Estimates, from a fitted model

Columns: ML-estimated band gap [eV]; ML-estimated Debye temperature [K]; ML-estimated room-temperature thermal conductivity [W/(m K)]
Nd0.04H10Au0.96ClO6, 3.0, 274, 1.4
Tl1.95Li0.05O3, 2.3, 245, 3.0
Sb1.9Bi0.1S3, 1.6, 211, 1.0
BiI0.76Br0.24O, 1.7, 152, 0.9
Ni0.9Al0.1O, 4.0, 621, 13
YCeS3, 1.4, 302, 1.3
Cu2EuSiSe4 (P3121), 2.2, 225, 1.1
BaAsS3, 2.8, 216, 1.0
Ga2Cu0.02Zn0.98O4 (I-4), 4.0, 518, 10
SbI, 0.9, 125, 0.9
SrCd2Sb1.98As0.02, 0.38, 199, 1.7
CsAg5Te2.8S0.2, 0.67, 132, 0.16
In0.86Al0.14As0.9P0.1, 0.78, 258, 5.3
ZnTaSr2O6, 4.3, 380, 2.6
BS1.2Te4.8SbBa2 (P21/c), 1.2, 151, 0.60
Tl0.9In0.97Sn0.03Se2, 1.4, 151, 0.52